Machine-learning estimates for materials that may not exist (not first-principles results).

Calculations on monoclinic Y6AsTe2Se3 [C2/m, no. 12] with ML-r2SCAN+rVV10 yield a plasma energy of 3.1 eV.
With ML-r²SCAN, we obtain for hexagonal V2CuC [P63/mmc, no. 194] a plasma energy of 3.7 eV.
With ML-r²SCAN, we obtain for orthorhombic LaCo2Al9 [Cmc21, no. 36] a plasma energy of 2.5 eV.
With ML-r²SCAN, we obtain for orthorhombic NbWB [Cmcm, no. 63] a plasma energy of 4.7 eV.